Estimates, from a fitted model

Columns: ML-estimated work function [eV]; ML-estimated Debye characteristic temperature [K]
Eu0.05Ca0.95 intermetallic: 2.83, 215
cubic NiS1.66Se0.34 (Pa-3, #205): 4.93, 393
Sr5Ga3 intermetallic: 2.63, 180
Cd17Al12 intermetallic: 4.01, 235
VSe1.84S0.16: 5.23, 219
FeS3 (iron trisulfide): 4.97, 491
ScCoO3: 5.15, 616
BiCuSe6V2: 5.13, 193
ScCu2PS6: 5.50, 286
dysprosium zinc sulfide (Dy2ZnS4): 4.76, 275
ZrSe4Te: 5.04, 175
Ba4Bi6Se5S8: 4.49, 193